{"formula": "Co(0001) on SiO2(001) (α-cristobalite structure)", "xc": "ML-r2SCAN+rVV10 with HSE06 band edges", "electron barrier [eV]": 3.4}
{"formula": "Mo(110) deposited on SnO₂(100)", "xc": "ML-r2SCAN+rVV10 with HSE06 band edges", "electron barrier [eV]": -0.5}